Crystal	Symmetry	Functional	Cohesive energy (E_coh) [eV atom⁻¹]
Mg2Zn2O3(OH)2	P-3m1	ML-r2SCAN+rVV10	4.33